Estimates, from a fitted model

For each compound: ML-estimated heat of formation [eV/atom]; ML-estimated atomic volume [Å³]
Br6Cs2LiPu is -2.04, 35.1
AcCsF4 is -3.98, 20.4
Ac2Cl12IrNa2 is -2.02, 26.8
PuW2 is 0.06, 18.92
CdPu is -0.30, 25.2
I4Pa is -1.15, 40.0
Np2Se3 is -1.73, 25.1
K12Ni2O22U3V2 is -2.52, 16.41
Li3AcBr6 is -2.07, 26.5
O3PuSr is -3.45, 15.48
Mn2O6U is -2.64, 11.76
UAl6O12 is -3.40, 10.69
NpPd2 is -0.65, 18.50
U1.47V1.53O6 is -3.20, 12.49
PuS2 is -1.86, 20.7
PoSe2 is -0.07, 29.0
AmTe2 is -1.28, 29.5
Cs4NpO5 is -2.31, 23.5
tetragonal PaRb4 (space group I41/amd, #141) is 0.09, 76.1
Ni3Th is -0.40, 15.46
U1.19Ti1.81O6 is -3.48, 12.47
UCuO4 is -2.48, 12.98
AmSi2 is -0.62, 18.61
F5Pa is -3.88, 15.37